Machine-learning estimates, not calculations

Compound, Symmetry, Case, Functional, Remark, Transition level above valence band (+3/+1) [eV]
monoclinic HfO2, P21/c, interstitial Be next to interstitial Na, ML-HSE06, shallow levels aren't counted, 4.08